Estimated by a model fitted to DFT

monoclinic zirconia, substitutional magnesium impurity at the zirconium site neighboring a zirconium vacancy defect
functional: estimated HSE06
binding energy (positive if they attract) (Mg_Zr(-2) + v_Zr(0) → Mg_Zr–v_Zr(-2)): 0.6 eV

orthorhombic hafnium oxide (#29), diffusion of interstitial iodine, polar orthorhombic, 1- charge state
functional: surrogate r2SCAN
migration barrier: 1.2 eV